Machine-learning estimates, not calculations

niobium monoxide (100) deposited on SrCuAs(10-10) was studied in surrogate r2SCAN+rVV10 (remark: this method failed a lab check: work of separation), where its W_sep equals 1.73 J/m^2. cobalt monosilicide (110) deposited on YNi2(111) was studied in surrogate r2SCAN+rVV10, where its W_sep equals 3.75 J/m^2. Within surrogate r2SCAN+rVV10, rhombohedral indium monoselenide (0001) deposited on cadmium germanium arsenide (110) is found to have a W_sep of 0.21 J/m^2. NdCd(111) deposited on iron platinum (101) was studied in surrogate r2SCAN+rVV10, where its W_sep equals 3.23 J/m^2. aluminum antimonide (110) deposited on barium hexafluorogermanate (01-12) was studied in surrogate r2SCAN+rVV10, where its W_sep equals 0.45 J/m^2. Within surrogate r2SCAN+rVV10, Ag(111) on YSi(010) (CrB structure) (remark: this method has passed no lab check, and failed one on pairs that react) is found to have a W_sep of 1.82 J/m^2. Within surrogate r2SCAN+rVV10, rubidium telluride (110) deposited on SrMg2N2(10-11) is found to have a W_sep of 0.33 J/m^2. Within surrogate r2SCAN+rVV10, Hf3AlN(001) deposited on molybdenum mononitride (11-20) is found to have a W_sep of 4.1 J/m^2. Pnma SrNbO3(010) on Fm-3m LiF(100) was studied in surrogate r2SCAN+rVV10 (remark: this method failed a lab check: work of separation), where its W_sep equals 1.35 J/m^2. zirconium germanate (112) deposited on silver thiophosphate (100) was studied in surrogate r2SCAN+rVV10, where its W_sep equals 0.81 J/m^2. HfIr3(100) deposited on dicobalt silicide (101) was studied in surrogate r2SCAN+rVV10, where its W_sep equals 5.15 J/m^2. Hf2Te(001) deposited on bismuth(01-15) was studied in surrogate r2SCAN+rVV10, where its W_sep equals 0.99 J/m^2. Within surrogate r2SCAN+rVV10, P42/mnm MnF2(100) on I-42d CdGeAs2(110) is found to have a W_sep of 0.42 J/m^2. I4/mcm Ni2B(110) on Fm-3m CaSe(100) was studied in surrogate r2SCAN+rVV10 (remark: this method failed a lab check: work of separation), where its W_sep equals 1.39 J/m^2. Within surrogate r2SCAN+rVV10, AlGaN2(100) [wurtzite (11-20)] deposited on RbLuS2(0001) is found to have a W_sep of 0.33 J/m^2. Within surrogate r2SCAN+rVV10, thallium(0001) deposited on ScPt(111) is found to have a W_sep of 1.75 J/m^2. Within surrogate r2SCAN+rVV10, magnesium telluride (10-10) deposited on zinc monoantimonide (001) is found to have a W_sep of 0.28 J/m^2. Within surrogate r2SCAN+rVV10, SrHg(110) deposited on cubic tantalum nitride (100) is found to have a W_sep of 1.29 J/m^2. Pd13Te3(100) deposited on barium hydride bromide (001) was studied in surrogate r2SCAN+rVV10 (remark: this method failed a lab check: work of separation), where its W_sep equals 0.7 J/m^2. nickel bromide (0001) deposited on neodymium nitride (100) was studied in surrogate r2SCAN+rVV10, where its W_sep equals 0.56 J/m^2. P-3m1 SrMg2Bi2(10-11) on P21/c Ag2SiS3(001) was studied in surrogate r2SCAN+rVV10, where its W_sep equals 0.64 J/m^2. Within surrogate r2SCAN+rVV10, Ag3Sn(100) deposited on Y3Ge4(001) is found to have a W_sep of 1.61 J/m^2. Within surrogate r2SCAN+rVV10, F-43m AlP(100) on I-42d ZnSiAs2(100) is found to have a W_sep of 1.83 J/m^2. Within surrogate r2SCAN+rVV10, NaErS2(0001) deposited on tantalum(V) nitride (001) is found to have a W_sep of 1.06 J/m^2. Im-3m Cs(111) on P6222 NbGe2(0001) was studied in surrogate r2SCAN+rVV10, where its W_sep equals 0.9 J/m^2. rhenium(0001) bonded to boron nitride (0001) (layered boron nitride type) was studied in surrogate r2SCAN+rVV10 (remark: this method failed its lab check), where its W_sep equals 0.57 J/m^2. indium monotelluride (111) deposited on gadolinium tantalate (010) was studied in surrogate r2SCAN+rVV10 (remark: this method failed a lab check: work of separation), where its W_sep equals 0.41 J/m^2. Within surrogate r2SCAN+rVV10, Fd-3m LiZn(111) on R-3m PdCoO2(01-12) is found to have a W_sep of 1.87 J/m^2. Within surrogate r2SCAN+rVV10, Im-3m W(110) on P42/mnm TaO2(100) is found to have a W_sep of 2.6 J/m^2. Within surrogate r2SCAN+rVV10, Pna21 ZnGeN2(100) on C2/c BiVO4(11-1) is found to have a W_sep of 1.32 J/m^2. Within surrogate r2SCAN+rVV10, MgMoN2(0001) deposited on SrBiO3(011) is found to have a W_sep of 3.4 J/m^2. Within surrogate r2SCAN+rVV10, P63/mmc Mg(10-11) on Fd-3m LiZn(111) is found to have a W_sep of 1.18 J/m^2.